Estimated by a model fitted to DFT

With estimated DFT-HSE06, we obtain for a vacancy of In next to a vacancy of In in bixbyite In2O3 (Ia-3) an E_bind ((V_In–V_In) (q = -3) from V_In (q = -3) + V_In (q = 0), isolated defects minus complex) of 1.02 eV.

Calculations on the Sn–C complex (Sn_Hf–Cᵢ) in hafnia (Pca2₁, orthorhombic) with ML-estimated DFT-HSE06 yield an E_bind ((Sn_Hf–Cᵢ) (q = +2) from Sn_Hf (q = 0) + Cᵢ (q = +2), isolated defects minus complex) of 0.68 eV.

With estimated DFT-HSE06, we obtain for Si on Ti's site next to Zr on Ti's site in anatase TiO2 (I41/amd) an E_bind ((Si_Ti–Zr_Ti) (q = 0) from Si_Ti (q = 0) + Zr_Ti (q = 0), isolated defects minus complex) of 0.01 eV.

With estimated DFT-HSE06, we obtain for Ba on Si's site next to I on O's site in HfSiO4 (I41/amd) (remark: shallow levels aren't counted) a (0/−) defect level below the bottom of the conduction band of 4.67 eV.

With ML-DFT-r2SCAN, we obtain for As migration by the vacancy mechanism in C (Fd-3m) (diamond-cubic, on C's site, paired with a vacancy of C, charge +1) a migration barrier of 8.66 eV.

With ML-predicted DFT-r2SCAN, we obtain for vacancy-mediated Mn diffusion on the N sublattice in rock-salt titanium mononitride (Fm3̄m, cubic) a migration barrier of 3.66 eV.

With surrogate DFT-HSE06, we obtain for the Se–Si complex (SeO–SiO) in ordered Hf₀.₅Zr₀.₅O₂ (Pc, monoclinic) (an ordered alloy) an E_bind ((Se_O–Si_O) (q = 0) from Se_O (q = 0) + Si_O (q = 0), isolated defects minus complex) of 1.18 eV.

Calculations on Cl on Se's site next to interstitial Mn in 2H-WSe2 (P63/mmc) with ML-estimated DFT-HSE06 yield an E_bind ((Cl_Se–Mnᵢ) (q = +2) from Cl_Se (q = +1) + Mnᵢ (q = +1), isolated defects minus complex) of -0.04 eV.

With estimated DFT-HSE06, we obtain for the P–Be complex (P_Zn–Beᵢ) in wurtzite zinc(II) oxide an E_bind ((P_Zn–Beᵢ) (q = +3) from P_Zn (q = +1) + Beᵢ (q = +2), isolated defects minus complex) of -0.72 eV.

Calculations on the N–N complex (N_As–Nᵢ) in CuAu-I ordered In₀.₅Ga₀.₅As (P4̄m2, tetragonal) (an ordered alloy) with ML-DFT-HSE06 yield an E_bind ((N_As–Nᵢ) (q = -1) from N_As (q = 0) + Nᵢ (q = -1), isolated defects minus complex) of 0.97 eV.

Calculations on In on Zn's site next to Y on Zn's site in zinc-blende ZnSe (F-43m) with estimated DFT-HSE06 yield an E_bind ((In_Zn–Y_Zn) (q = 0) from In_Zn (q = +1) + Y_Zn (q = +1) + 2 e⁻, isolated defects minus complex) of -0.22 eV.

Calculations on the Si–Fe complex (Si_N–Feᵢ) in beta-silicon nitride with surrogate DFT-HSE06 (remark: shallow levels aren't counted) yield a (2−/3−) defect level above the top of the valence band of 5.57 eV.

With estimated DFT-HSE06, we obtain for the Ag–Li complex (AgGa–LiGa) in zinc-blende gallium(III) phosphide (F4̄3m, cubic) (remark: shallow levels aren't counted) a (2−/3−) defect level above the top of the valence band of 1.05 eV.

Calculations on vacancy-mediated Li diffusion on the Ga sublattice in β-gallium(III) oxide (C2/m, monoclinic) (q = -5) with estimated DFT-HSE06 yield a migration barrier of 1.59 eV.

Calculations on Ge on Zr's site next to interstitial N in monoclinic ZrO2 (P21/c) with surrogate DFT-HSE06 yield an E_bind ((Ge_Zr–Nᵢ) (q = +3) from Ge_Zr (q = 0) + Nᵢ (q = +3), isolated defects minus complex) of 1.43 eV.

Calculations on the Ti–Li complex (Ti_Ga–Liᵢ) in zinc-blende gallium(III) arsenide (F4̄3m, cubic) with surrogate DFT-HSE06 (remark: shallow levels aren't counted) yield a (2+/+) defect level above the top of the valence band of 0.34 eV.

Calculations on the P–Be complex (P_Si–Beᵢ) in zinc-blende silicon carbide with estimated DFT-HSE06 yield an E_bind ((P_Si–Beᵢ) (q = +1) from P_Si (q = +1) + Beᵢ (q = 0), isolated defects minus complex) of 0.25 eV.

Calculations on a pair made of C on the N site and interstitial vanadium in sinoite (disilicon dinitride oxide) with ML-predicted DFT-HSE06 (remark: shallow levels aren't counted) yield a (+/0) defect level above the top of the valence band of 3.28 eV.

Calculations on the Cl–F complex (Cl_S–Fᵢ) in 2H-molybdenum disulphide (P6₃/mmc, hexagonal) with ML-predicted DFT-HSE06 yield an E_bind ((Cl_S–Fᵢ) (q = -1) from Cl_S (q = 0) + Fᵢ (q = -1), isolated defects minus complex) of 0.26 eV.

With ML-estimated DFT-HSE06, we obtain for the S–Si complex (SO–SiAl) in α-aluminum oxide (R3̄c, rhombohedral) (remark: shallow levels aren't counted) a (2−/3−) defect level above the top of the valence band of 7.75 eV.

Calculations on a substitutional potassium impurity at the titanium site adjacent to a substitutional silicon impurity at the titanium site in tetragonal SrTiO3 with ML-estimated DFT-HSE06 yield an E_bind ((K_Ti–Si_Ti) (q = +1) from K_Ti (q = +1) + Si_Ti (q = 0), isolated defects minus complex) of 0.62 eV.

With ML-predicted DFT-HSE06, we obtain for S on Si's site next to interstitial Na in diamond cubic Si (Fd-3m) (remark: shallow levels aren't counted) a (+/0) defect level above the top of the valence band of 1.04 eV.

Calculations on the C–Ni complex (Cᵢ–Niᵢ) in rock-salt magnesia with ML-DFT-HSE06 (remark: shallow levels aren't counted) yield a (+/0) defect level above the top of the valence band of 3.92 eV.

With ML-DFT-r2SCAN, we obtain for vacancy-mediated Sr diffusion on the Sc sublattice in bixbyite scandia (Ia3̄, cubic) (q = -4) a migration barrier of 2.66 eV.